ML estimates.

| Crystal | Space group | System | Method | Remark | Result |
|---|---|---|---|---|---|
| Sr₂Mn(AsO₄)₂·2H₂O | P1̄ | - | ML-r²SCAN+U+rVV10 | - | heat of formation -1.97 eV/atom |
| ZnNiCuF₆ | P3̄1c | - | ML-r²SCAN+U | - | heat of formation -2.20 eV/atom |
| Au₂RhGe | I4̄m2 | - | ML-r²SCAN | - | heat of formation -0.05 eV/atom |
| β-Al0.75In0.25GaO3/β-Al1.5Ga0.5O3 on β-Al0.25In0.25Ga1.5O3(010) | - | - | an ML model of a dielectric-dependent hybrid with spin–orbit coupling | this method failed a lab check | VBM of the first layer relative to the second layer 0.15 eV |
| InGa2N3 | Pna21 | (100) surface, from the bulk band edges | ML-r²SCAN+rVV10 | - | ionisation energy 5.77 eV |
| CdGaSbS | R3m | S on Sb's site | ML-r²SCAN+rVV10 with HSE06 band edges | further charges may be stable | (+/0) CTL above the VBM 0.91 eV |
| Zn₃CoSe₄ | P4̄m2 | - | ML-HSE06 | - | predicted band-gap energy 2.74 eV |
| Na₂ZnSe₂(310) surface | Pbca | - | ML-r²SCAN+rVV10 | - | ionisation energy 4.59 eV |
| SrCa₅O₆(131) surface | C2/m | - | ML-r²SCAN | - | ionisation energy 4.12 eV |
| KDP (KH₂PO₄) | I4̄2d | at 300 kelvin | ML-r²SCAN | - | κL (isotopically pure) 1.54 W/mK |
| MgZnGe₂As₄ | I4̄ | - | ML-r²SCAN+rVV10 | - | bulk modulus B 66 GPa |
| Pnma GdAlO3(001) on F-43m BN(110) | - | - | ML-r²SCAN+rVV10 | this method failed a lab check | work of interfacial separation 2.16 J/m² |
| RbF | Fm3̄m | at 300 kelvin | ML-r²SCAN | - | κL (isotopically pure) 4.3 W/mK |
| YPtZnP₂ | P3m1 | - | ML-r²SCAN | without LO-TO splitting | maximum zone-center phonon frequency (no LO-TO splitting) 336 1/cm |
| Zr₃O(112̄2) surface | P6₂22 | - | ML-r²SCAN | - | work function φ 3.33 eV |
| amorphous SiO2/HfO2 with an oxide layer of 75% W and 25% Ta | - | - | ML-r²SCAN | a learned potential made the glass; this method failed a lab check; the HfO2 is largely crystalline | threshold voltage shift ΔVth -0.216 V |
| Pt₃Au | Pm3̄m | - | ML-r²SCAN | - | electrical resistivity at 300 K 10.1 μΩ-cm |
| MnAu₂ | I4/mmm | - | ML-r²SCAN | without LO-TO splitting | maximum zone-center phonon frequency (no LO-TO splitting) 182 1/cm |
| ML arsenene in contact with Os(0001) | - | - | ML-r²SCAN+rVV10 with HSE06 band edges | this method failed a lab check | electron injection barrier 0.86 eV |
| Sr₃Cr₂WO₉ | P6₃/mmc | - | ML-r²SCAN+U | - | effective mass of holes 5.5 m_0 |
| Cs₂Cd₉GeAs₈ | C2/c | - | ML-DD-r²SCANH with spin-orbit coupling | - | predicted band-gap energy 0.47 eV |
| Sb3Be on amorphous ZrO2 | - | - | ML-r²SCAN | a learned potential made the glass; this method failed a lab check | effective work function 4.03 eV |
| Al₂O₃ covered by crystalline V₃Hf, with 7 interfacial O atoms per nm² | - | - | ML-r²SCAN | a learned potential made the glass; this method failed a lab check | effective work function 3.50 eV |
| TlCuPS₃ | P1̄ | - | ML-r²SCAN | - | effective mass of holes 2.35 m_0 |
| Cr(110) on SrO(110) (rock salt structure) | - | - | ML-r²SCAN+rVV10 | this method failed a lab check | work of separation (WoS) 1.84 J/m² |
| BiHgSe₂ | R3̄m | - | ML-r²SCAN+rVV10 | - | predicted band-gap energy 0.00 eV |
| As₁₂O₂₅ | Pmn2₁ | - | ML-HSE06 | - | predicted band-gap energy 4.49 eV |
| orthorhombic SrCO₃(100)/tetragonal BaTiO₃(100) | - | - | ML-r²SCAN+rVV10 with HSE06 band edges | - | VBM of the film relative to the substrate -0.46 eV |
| CoTa₃Si₈ | Pm3̄m | neutral V(Ta) center, tantalum-rich environment | ML-r²SCAN | - | energy of formation 2.25 eV |
| PbTi₀.₂₅Ge₀.₇₅O₃/SrTiO₃ interface, coherently strained to (001)-oriented NaTaO₃ | - | - | an ML model of a dielectric-dependent hybrid with spin–orbit coupling | this method failed a lab check | CBM of the second layer relative to the first layer 0.04 eV |
| La₅Mg₄As | P4/mmm | - | ML-r²SCAN | - | G-modulus 21.2 GPa |
| amorphous SiO₂/HfO₂ gate stack with AsO_x dipole layer | - | - | ML-r²SCAN | a learned potential made the glass; this method failed a lab check; the HfO2 is largely crystalline | threshold voltage shift ΔVth -0.442 V |